Estimates, from a fitted model

Columns: ML-estimated average volume per atom [Å³]; ML-estimated incompressibility [gigapascals]
Ga3SmB4O12, 9.66 173
K2Cu2H2C6O5, 13.67 22.4
CoBr3, 26.4 14.9
B7Sb2F9C2, 15.68 13.8
Rb3H24IrCl6O12, 12.76 16.1
CoAsSe2F, 20.1 29.3
GaMgON, 11.74 149
Cd5Ni3, 16.93 94
GdK3Ge2O7, 16.66 62
La16Zn8Ba17Sn4Se57, 28.9 42.6
Y3Al3OsPt2, 19.33 118
ZnGe2, 20.0 65
PrH6S9C3, 17.51 16.9
Mo3AgAs2S14, 22.4 23.3
GeAs2S7, 25.1 12.9
TiTl2Ge4O11, 14.46 83
TaHoCa2O6, 13.05 151
Cs3Na4Ag2Sb3, 35.3 17.7
Ge3Bi2Ir3O12, 13.20 119
Ta4SrNa2O12, 12.87 134
CuH8I2O10, 10.44 28.1
Fe4TbSe12, 20.5 58
Be3Mg2H16S2N10, 9.53 25.7
SnH6Cd3Cl3CaO, 17.10 25.7